| Compound | Space group | System | Theory | Remark | Result |
|---|---|---|---|---|---|
| SrTi0.5Zr0.5O3/strontium zirconate heterojunction grown on LaScO3(001) | - | - | an ML model of a dielectric-dependent hybrid + spin-orbit coupling | this method failed a lab check | electron barrier from the first layer into the second 1.00 eV |
| monoclinic Ca2Co2Al2C | #12 | - | ML-r2SCAN | - | energy of formation -0.22 eV/atom |
| monoclinic Cu2GeO3 | #9 | temperature: 300 | ML-r2SCAN | - | mean lattice thermal conductivity with one isotope of each element at 300 K by the Boltzmann equation in r2SCAN 1.91 W/(m K) |
| Rh3Ni4As8P6 | I-4m2 | (101) surface | ML-r2SCAN | - | adsorption energy of S by r2SCAN -0.50 eV |
| tetragonal Ba12Y4Zn2Ag6AsAu3 | #107 | - | ML-r2SCAN | - | plasma frequency 2.04 eV |
| orthorhombic chromium arsenate | #65 | - | ML-r²SCAN+U | without LO-TO splitting | top optical phonon 808 cm-1 |
| orthorhombic Ba2HgSbAs | #36 | - | ML-r²SCAN+rVV10 | - | hole mass 0.35 m_e |
| amorphous S-As-Te-Si (24 at.% As, 21 at.% Te and 7 at.% Si, balance S) | - | - | ML-r2SCAN | a learned potential made the glass | static dielectric constant 11.5 |
| monoclinic Ca2NdTaO6 | #4 | O vacancy diffusion, ion charge: -2, path: the easiest | ML-r²SCAN on a learned potential's paths | - | migration barrier 0.61 eV |
| amorphous silicon aluminum titanium oxide (Si0.55Al0.39Ti0.06O1.805) | - | - | ML-HSE06 | a learned potential made the glass | predicted gap with tail states 4.65 eV |
| hexagonal Tc2N3C | #187 | (10-11)-oriented surface | ML-r2SCAN | - | surface energy 1.96 J/m2 |
| monoclinic potassium hexafluoroyttrate | - | - | ML-r²SCAN+rVV10 | - | predicted band gap 7.43 eV |
| orthorhombic Zn2CuB6Se12 | #36 | absolute temperature 300 K | ML-r²SCAN+rVV10 | - | isotopically pure lattice thermal conductivity 4.7 W/(m K) |
| Cd0.8125Zn0.1875Se/Zn0.1875Cd0.8125S0.9375Se0.0625 heterojunction grown on InP(110) | - | - | ML-HSE06 + spin-orbit coupling | this method failed a lab check | electron barrier from the first layer into the second 0.03 eV |
| hexagonal Ti10Se3 | #176 | - | ML-r2SCAN | - | bulk modulus 122 GPa |
| Ir(111) on CaF2(111) (fluorite structure) | - | - | ML-r²SCAN+rVV10 | this method failed a lab check | work of separation 0.51 J/m² |
| orthorhombic K2AuSb | #63 | K vacancy diffusion, ion charge: 1, path: the easiest | ML-HSE06 on a learned potential's paths | - | migration barrier 0.21 eV |
| Zr3ZnC | Cmcm | (100) surface | ML-r2SCAN | - | work function 3.45 eV |
| monoclinic Ag8Al2Ge | #12 | - | ML-r2SCAN | - | plasma frequency 6.27 eV |
| monoclinic Zr3GeI5 | #6 | (001)-oriented surface | ML-RPBE | - | adsorption energy of H by RPBE 0.16 eV |
| AgSb0.25Nb0.75O3/strontium zirconate heterojunction grown on GdScO3(001) | - | - | an ML model of a dielectric-dependent hybrid + spin-orbit coupling | this method failed a lab check | hole barrier from the first layer into the second 1.00 eV |
| In4Ga4Te9S3 | C2/m | - | ML-r²SCAN+rVV10 | - | energy of formation -0.48 eV/atom |
| orthorhombic Al24Ag6IrPd2 | #71 | - | ML-r2SCAN | - | plasma frequency 4.45 eV |
| solid solution of iridium in titanium at a temperature of 500 K | - | - | ML-r2SCAN | - | free energy of segregation to grain boundaries -0.53 eV |
| amorphous Sb16As15Ga5Se64 | - | - | ML-r²SCAN with HSE06's shift | a learned potential made the glass; this method failed a lab check | predicted Tauc gap 1.42 eV |
| silver niobate/K0.5Na0.5Ta0.5Nb0.5O3 heterojunction grown on SrTiO3(001) | - | - | an ML model of a dielectric-dependent hybrid + spin-orbit coupling | this method failed a lab check | hole barrier from the first layer into the second 0.98 eV |
| monoclinic CdMnTiO5 | #15 | - | ML-r2SCAN | - | shear modulus 58 GPa |
| tetragonal Ga3PdPt2Zn2In | #111 | - | ML-r2SCAN | - | plasma frequency 6.54 eV |
| AuLa–a-ZrO2 interface | - | - | ML-r2SCAN | a learned potential made the glass; this method failed a lab check | effective work function 3.60 eV |
| monoclinic Ir2Mn3Sn3O10 | #15 | neutral O vacancy defect (VO), O-rich chemical potentials | ML-r²SCANh | - | defect formation energy 3.24 eV |
| tetragonal In2BaSe4 | #87 | absolute temperature 300 K | ML-r²SCAN+rVV10 | - | isotopically pure lattice thermal conductivity 1.74 W/(m K) |
| orthorhombic Rb4OCl2 | #36 | - | ML-r²SCAN+rVV10 | without LO-TO splitting | top optical phonon 319 cm-1 |